Estimated by a model fitted to DFT

We ran ML-predicted HSE06 on beryllium on the hafnium site adjacent to tungsten on the hafnium site in monoclinic hafnium dioxide and found that its binding energy for Be_Hf′′ + W_Hf• ⇌ (Be_Hf-W_Hf)′ (positive = bound) is 0.8 eV.